This document contains no calculations or measurements, only machine-learned estimates of what each named method would give. Some random noise has been added.

Based on ML-predicted r2SCAN, the dopant segregation energy for substitutional Mg where Sc (hcp) meets Ge(001) (remark: an idealized interface) is estimated at -1.3 eV.
The ML-predicted r2SCAN data give the segregation energy (final minus initial energy as the dopant leaves the semiconductor interior for the best interface site) for the H interstitial at the interface of Ga on Si(111) (remark: an idealized interface) as -1.0 eV.
This section concerns interstitial Pd at the interface of amorphous Ta0.9Nb0.1O2.5 on Si(001) (remark: an idealized interface; a learned potential made the glass), whose segregation energy (energy change on moving the dopant from inside the semiconductor to its most stable interface site) in ML-predicted r2SCAN is -0.12 eV.
In this work, the interface segregation energy for Se at a site normally held by Si at the buried interface of TiB (relaxed from COD 9008946)-covered Si(110) (remark: an idealized interface) at the ML-predicted r2SCAN level is -2.25 eV.
Q: What is the ML-predicted r2SCAN segregation energy (best interface site versus semiconductor bulk, negative values favour pile-up) for Ru at an interstitial site at the interface between Nb5Si3 and SiGe(001) (remark: an idealized interface)? A: about -3.3 eV.
The short answer is that the ML-predicted r2SCAN segregation energy (best interface site versus semiconductor bulk, negative values favour pile-up) for the Be_Ge substitutional defect where Sb meets Ge(001) (remark: an idealized interface) is about -1.0 eV.
At the ML-predicted r2SCAN level, the energy of segregation (dopant at the optimal interface site minus dopant in the semiconductor) for Zr5Ge3 on SiGe(001) with vanadium at an interstitial site at the interface (remark: an idealized interface) is about -1.8 eV.
When an interface between Gd and SiGe(110) containing the Mo_i defect (remark: an idealized interface) is treated with ML-predicted r2SCAN, the segregation energy per atom (most stable interface position minus a position inside the semiconductor) is -2.4 eV.
For P on the Si sublattice at the buried interface of Sb-covered Si(111) (remark: an idealized interface), the ML-predicted r2SCAN segregation energy (final minus initial energy as the dopant leaves the semiconductor interior for the best interface site) is -0.5 eV.
The table lists the ML-predicted r2SCAN segregation energy per dopant atom for Sn on a host lattice site at the interface of V5Si3 on SiGe(110) (remark: an idealized interface) as -0.1 eV.
For reference, the ML-predicted r2SCAN segregation energy per atom (most stable interface position minus a position inside the semiconductor) for an extra Cu atom between lattice sites at the LaSi/Ge(110) interface (remark: an idealized interface) is -2.2 eV.
